Read every value below as a machine-learned estimate of what the stated method would give, not as a calculation or measurement. Some random noise has been added.

With the ML-predicted HSE06 functional, the pair binding energy (energy cost of separating the pair) for neutral pair from neutral constituents for S on O's site next to interstitial Na in hexagonal La2O3 (P-3m1) works out to 0.34 eV.
The ML-predicted HSE06 number for the pair binding energy for neutral defects (positive = bound) of an iron–niobium defect pair (Fe_{i}–Nb_{i}) in quartz (silica) (P3221, No. 154) is 2.61 eV.
Applied to the complex formed by a nickel substitutional on aluminum and interstitial tungsten in theta-Al₂O₃, ML-predicted HSE06 gives the association energy for neutral defects (positive means attraction) as about 5.4 eV.
ML-predicted HSE06 predicts the binding energy of the complex for neutral pair from neutral constituents (energy released on pairing) for the silver–phosphorus complex (Agᵢ–P_S) in cubic zinc sulfide to be 3.2 eV.
For the E_bind for neutral pair from neutral constituents (positive = bound) of a vacancy of Sn next to interstitial Sc in alpha-SnO (P4/nmm), ML-predicted HSE06 yields 3.31 eV.
Q: What is the ML-predicted HSE06 association energy for neutral pair from neutral constituents (positive if bound) for a complex of a substitutional tin impurity and a substitutional vanadium impurity in carbon (C) (No. 227)? A: 1.7 eV.
Modelling the Na-Cl pair (Na_Cu–Cl_i) in Cu2O (cuprous oxide) (Pn-3m) with ML-predicted HSE06, one finds that the complex binding energy (neutral defects, positive = bound) is 1.0 eV.
For the Cu$_\text{i}$–Li$_\text{i}$ pair in rhombohedral LAO (R-3c), the binding energy E$_b$ for neutral defects (energy released on pairing) expected from ML-predicted HSE06 is about 1.0 eV.
For Al on Cd's site next to interstitial Mn in zinc-blende CdTe (F-43m), ML-predicted HSE06 gives the binding energy of the complex (energy released on pairing) for neutral pair from neutral constituents as 0.5 eV.
For a system consisting of Br on N's site next to Ni on Ga's site in wurtzite GaN (P63mc), the ML-predicted HSE06 pair binding energy for neutral defects (energy cost of separating the pair) is 2.60 eV.
What does ML-predicted HSE06 give for the pair binding energy (isolated defects minus complex) for neutral defects of In on Cu's site next to P on O's site in Cu2O (Pn-3m)? about 0.92 eV.
When a Ti-for-Si substitution paired with a Pd-for-Si substitution in beta-silicon nitride is treated with ML-predicted HSE06, the binding energy (positive if they attract) (between neutral defects) is 1.1 eV.
